A fitted model's guesses for possibly hypothetical materials (not simulated directly).

| compound | space group | case | method | energy of formation [eV] |
|---|---|---|---|---|
| Cu2HgSiTeS3 | Cm | neutral Cu vacancy, Cu-rich | ML-r²SCAN | 0.27 |